Estimates for ideal, clean interfaces

crystal	method	remark	work of separation W_sep [J m-2]
P-6m2 WC(10-10) on R-3m KLaS2(10-14)	estimated r2SCAN+rVV10	this method failed a lab check: work of separation	0.9
anti-ThCr2Si2-type La2BiO2(101)/MoSi2-type TaNi2(110) interface	estimated r2SCAN+rVV10	-	2.31
fcc Al(111)/orthorhombic Y4C5(010) interface	estimated r2SCAN+rVV10	-	2.23
orthorhombic RuSb2(010)/post-perovskite CaPtO3(011) interface	estimated r2SCAN+rVV10	-	1.89
cubic HfN(100)/rhombohedral Ca2PI(10-14) interface	estimated r2SCAN+rVV10	this method failed a lab check: work of separation	0.85
cubic Co2MnSi(111)/cubic Cs2TeBr6(111) interface	estimated r2SCAN+rVV10	this method failed a lab check: work of separation	1.09
hexagonal PtSn(10-10)/cubic ScPt(110) interface	estimated r2SCAN+rVV10	-	2.28
perovskite NdScO3(001)/tetragonal ZnSnP2(110) interface	estimated r2SCAN+rVV10	-	1.28